Calculated results with some random noise added

## sapphire (aluminum oxide), complex of Zn incorporated on the Al sublattice and Ga incorporated on the Al sublattice
approximate HSE06 results
transition level above valence band (+1/0): 1.26 eV

## monoclinic gallium(III) oxide, complex of H at an interstitial site and Zn incorporated on the Ga sublattice
approximate HSE06 results
transition level above valence band (+1/0): 0.77 eV

## zinc-blende indium phosphide in F-43m, #216, complex of Mg incorporated on the In sublattice and Cd incorporated on the In sublattice
approximate HSE06 results
remark: the host may rearrange around Cd_In–Mg_In(0)
transition level above valence band (0/-1): -0.08 eV

## monoclinic HfO2 in P21/c, Mg on Hf's site next to a vacancy of O
approximate HSE06 results
transition level above valence band (0/-1): 4.6 eV

## diamond cubic silicon, complex of F at an interstitial site and F at an interstitial site
approximate HSE06 results
transition level above valence band (+2/0): -0.07 eV

## rutile tin dioxide in P4_2/mnm, #136, complex of Nb incorporated on the Sn sublattice and N incorporated on the O sublattice
approximate HSE06 results
transition level above valence band (+1/0): 1.23 eV

## alpha-quartz silica in P3_221, #154, complex of an O vacancy and S incorporated on the O sublattice
approximate HSE06 results
remark: S_O–v_O(-2) has rearranged away from the named sites; the host may rearrange around S_O–v_O(-2)
transition level above valence band (-1/-2): 7.51 eV

## zinc-blende cadmium telluride, complex of As incorporated on the Te sublattice and As incorporated on the Te sublattice
approximate HSE06 results
remark: a lower state of As_Te–As_Te(-1) may be missing
transition level above valence band (-1/-2): 0.86 eV